Estimates, from a fitted model

For each compound: ML-estimated smallest direct gap [eV]; ML-estimated band gap [eV]; ML-estimated volume per atom [Å³ per atom]
Ca<sub>0.36</sub>Ba<sub>0.64</sub>W<sub>0.995</sub>Mn<sub>0.005</sub>O<sub>3</sub>, 0.9, 0.52, 13.1
In<sub>0.09</sub>Sn<sub>0.91</sub>S (Pnma), 1.3, 1.09, 25
PrCo0.03Fe0.97O3, 2.1, 1.98, 11.9
Mn<sub>2</sub>Bi<sub>2</sub>O<sub>7</sub>, 1.6, 1.15, 11.9
HfBr<sub>3</sub>, 0.9, 1.08, 31
Cd2Ir2O7, 0.05, 0.07, 11.8
SrLaAgTe3, 1.8, 1.65, 32
CsHo2Ag3S5, 2.6, 2.37, 24